Surrogate-model predictions

compound & theory & remark & ideal work of separation [J/m²] \\
\hline
InF$_3$ (01-12)/MnF$_2$ (101) interface & estimated r2SCAN+rVV10 & - & 1.3 \\
Al (111)/Ti$_5$Si$_3$ (10-10) interface & estimated r2SCAN+rVV10 & - & 3.6 \\
LaNi$_2$ (100)/Ca$_4$As$_2$O (001) interface & estimated r2SCAN+rVV10 & this method failed a lab check: work of separation & 1.4 \\
RbPrSe$_2$ (0001)/Bi$_2$Te$_2$Se (0001) interface & estimated r2SCAN+rVV10 & - & 0.3 \\